Rough figures, taken from calculations and perturbed at random

When S on N's site next to a vacancy of N in wurtzite GaN [P63mc] is calculated with approximate HSE06, the binding energy ((S_N-v_N)^• from S_N^• + v_N^×, > 0 is attractive) is 0.37 eV.
We ran approximate HSE06 on B on Si's site next to N on O's site in Si2N2O [Cmc21] and found that its binding energy ((B_Si-N_O)^•• from B_Si^• + N_O^•, > 0 is attractive) is 1.75 eV.
When an aluminum-on-indium substitution adjacent to a nitrogen-on-oxygen substitution in c-indium sesquioxide is calculated with approximate HSE06, the (0/-) level relative to the valence band maximum is 2.17 eV.
We ran approximate HSE06 on a silicon-on-hafnium substitution adjacent to the fluorine interstitial in monoclinic hafnium dioxide (remark: Si_Hf–F_i(+2) can rearrange into a lower defect; Si_Hf–F_i can rearrange into a lower defect; the host may rearrange around Si_Hf–F_i(+2); F_i(+1) can rearrange into a lower defect; F_i can rearrange into a lower defect) and found that its binding energy (Fermi level at the host's own trapped hole's level, > 0 is attractive) is 0 eV.
When a sulfur-on-arsenic substitution adjacent to a silicon-on-gallium substitution in gallium monoarsenide is calculated with approximate HSE06, the binding energy ((S_As-Si_Ga)^•• from S_As^• + Si_Ga^•, > 0 is attractive) is -0.79 eV.
When F on O's site next to N on O's site in cubic Y2O3 [Ia-3] is calculated with approximate HSE06, the binding energy ((F_O-N_O)^• from F_O^• + N_O^×, > 0 is attractive) is 0.17 eV.
We ran approximate HSE06 on As on Si's site next to Sn on Si's site in alpha-quartz SiO2 [P3221] (remark: the host may rearrange around As_Si–Sn_Si(-1)) and found that its binding energy ((As_Si-Sn_Si)′ from As_Si′ + Sn_Si^×, > 0 is attractive) is 0.87 eV.
We ran approximate HSE06 on N on C's site next to a vacancy of C in 3C-SiC [F-43m] and found that its binding energy ((N_C-v_C)′ from N_C^• + v_C^× + 2 e⁻, > 0 is attractive) is 0.46 eV.
When magnesium at a substitutional site adjacent to oxygen at a substitutional site in diamond (carbon) is calculated with approximate HSE06, the (+/0) level relative to the valence band maximum is 1.11 eV.
We ran approximate r2SCAN on Te migration by the vacancy mechanism in AlAs [F-43m] (zinc-blende, on As's site, paired with a vacancy of As, charge +2) (remark: The guest and the vacancy have formal charges of one sign, so they may repel, and be kept together only by the definition) and found that its migration barrier in all three dimensions is 2.15 eV.
We ran approximate r2SCAN on migration of the chromium interstitial in monoclinic zirconium oxide [P21/c, No. 14] (q = +3, unpaired electrons: 3) and found that its migration energy barrier along the [1 0 1] direction is 2.45 eV.
We ran approximate HSE06 on a chlorine-on-oxygen substitution adjacent to a gallium-on-aluminum substitution in corundum (aluminium oxide) and found that its binding energy ((Cl_O-Ga_Al)^• from Cl_O^• + Ga_Al^×, > 0 is attractive) is 0.11 eV.
When migration of the silicon interstitial in zinc-blende boron monoarsenide [F-43m, No. 216] (q = 0) is calculated with approximate r2SCAN, the migration barrier in all three dimensions is 2.18 eV.
When Sc on Al's site next to Ti on Al's site in wurtzite AlN [P63mc] is calculated with approximate HSE06, the binding energy (neutral pair from neutral constituents, > 0 is attractive) is -0.01 eV.
When a nitrogen-on-oxygen substitution adjacent to a nitrogen-on-oxygen substitution in indium gallium zinc oxide [P2/m, No. 10] (compositionally ordered alloy) is calculated with approximate HSE06 (remark: N_O–N_O(+4) can rearrange into a lower defect; N_O–N_O(+4) may not be converged; N_O(+4) may not be converged), the binding energy ((N_O-N_O)^•••• from N_O^× + N_O^••••, > 0 is attractive) is 3.5 eV.
When the hydrogen interstitial adjacent to an oxygen interstitial in A-lanthanum(III) oxide is calculated with approximate HSE06, the binding energy ((H_i-O_i)^•• from H_i^• + O_i^•, > 0 is attractive) is 0.05 eV.